compound  space group  functional  reflectance at a wavelength of 633 nm [%]
Sr5Ge2Bi  I4/mcm  ML-r²SCAN  40.3
orthorhombic Sc3CSn  Cmcm  ML-r²SCAN  45.0